These calculated values have been blurred a little, so none is exact

| Compound | Space group | Case | Functional | Remark | Result |
|---|---|---|---|---|---|
| HfO2 | Pca2_1 | Sc–Mg defect pair (Sc_Hf–Mg_Hf) | approximate hybrid DFT (HSE06) | the host may rearrange around Mg_Hf(+1) | binding energy (positive if they attract) (Mg_Hf(+1) + Sc_Hf(-1) → Mg_Hf–Sc_Hf(0)) 1 eV |
| HfZrO4 | Pc | Ta–La defect pair (Ta_Hf–La_Hf), alloy in an ordered configuration | approximate hybrid DFT (HSE06) | some electrons of La_Hf–Ta_Hf(-5) may be the host's own; La_Hf–Ta_Hf(-5) may not be converged; some electrons of Ta_Hf(-4) may be the host's own | binding energy (positive if they attract) (La_Hf(-1) + Ta_Hf(-4) → La_Hf–Ta_Hf(-5)) -0.35 eV |
| β-Si3N4 | P63/m | P on Si's site next to interstitial H | approximate hybrid DFT (HSE06) | some electrons of P_Si–H_i(-4) may be the host's own; P_Si–H_i(-4) may not be converged | transition level above valence band (-2/-4) 5.35 eV |
| 3C-SiC | F-43m | vacancy–N defect pair (V_C–N_C) | approximate hybrid DFT (HSE06) | - | transition level above valence band (0/-1) 2.54 eV |
| sapphire (Al2O3) | - | La–La defect pair (La_Al–La_Al) | approximate hybrid DFT (HSE06) | - | transition level above valence band (0/-1) 8.03 eV |
| wurtzite AlN | P6_3mc | Zn–Si defect pair (Zn_Al–Si_Al) | approximate hybrid DFT (HSE06) | at or just beyond a band edge in HSE06 | transition level above valence band (0/-2) 5.7 eV |
| diamond cubic Si | Fd-3m | Si–In defect pair (Si_i–In_Si) | approximate hybrid DFT (HSE06) | - | binding energy (positive if they attract) (In_Si(-1) + Si_i(+2) → In_Si–Si_i(+1)) 1.46 eV |
| monoclinic ZrO2 | P2_1/c | vacancy–Ge defect pair (V_O–Ge_Zr) | approximate hybrid DFT (HSE06) | - | binding energy (positive if they attract) (Ge_Zr(0) + v_O(+2) → Ge_Zr–v_O(+2)) 1.16 eV |
| C | Fd-3m | Mg-vacancy complex (V_C–Mg_C) | approximate hybrid DFT (HSE06) | Mg_C–v_C(-3) may not be converged | transition level above valence band (-2/-3) 4.01 eV |
| wurtzite GaN | - | N–O defect pair (N_i–O_N) | approximate hybrid DFT (HSE06) | - | binding energy (positive if they attract) (Fermi level at mid-gap) -0.12 eV |
| diamond-cubic Ge | Fd-3m | F–N defect pair (F_i–N_Ge) | approximate hybrid DFT (HSE06) | - | binding energy (positive if they attract) (between neutral defects) 1.51 eV |
| β-Ga2O3 | C2/m | F on O's site next to Li on Ga's site | approximate hybrid DFT (HSE06) | - | binding energy (positive if they attract) (Fermi level at the host's own trapped hole's level) 0.23 eV |